# Output of a DFT surrogate (not simulated directly)

* Dy2Ir2O7 (space group Cm): ML-PBEsol+U (remark: without LO-TO splitting) ω_max(Γ) 697 cm⁻¹
* Sr3Li3GaSiP5 (space group Pna21): ML-r2SCAN+rVV10 (remark: without LO-TO splitting) ω_max(Γ) 483 cm⁻¹
* CsCr3SnWO12 (space group Cc): ML-r2SCAN+U (remark: without LO-TO splitting) ω_max(Γ) 910 cm⁻¹
* HfScTe18Mo21 (space group P3m1): ML-r²SCAN (remark: without LO-TO splitting) ω_max(Γ) 310 cm⁻¹
* Ba4O(PO4)2 (space group P2_1): ML-r²SCAN (remark: without LO-TO splitting) ω_max(Γ) 1072 cm⁻¹
* Mn3TiO8 (space group Pm): ML-r2SCAN+U (remark: without LO-TO splitting) ω_max(Γ) 786 cm⁻¹
* Sr4GeP4 (space group P4_2/nmc): ML-r2SCAN+rVV10 (remark: without LO-TO splitting) ω_max(Γ) 338 cm⁻¹
* PbSrScTaO6 (space group I-4): ML-r²SCAN (remark: without LO-TO splitting) ω_max(Γ) 815 cm⁻¹
* RbNaSiS3 (space group P-1): ML-r2SCAN+rVV10 (remark: without LO-TO splitting) ω_max(Γ) 592 cm⁻¹
* ZnFe2PdPt4O12 (space group C2/m): ML-r2SCAN+U (remark: without LO-TO splitting) ω_max(Γ) 670 cm⁻¹
* TlGaO2 (space group R-3m): ML-r2SCANh (remark: without LO-TO splitting) ω_max(Γ) 583 cm⁻¹
* CuMn(AsO4)2 (space group P21/m): ML-r2SCAN+U (remark: without LO-TO splitting) ω_max(Γ) 925 cm⁻¹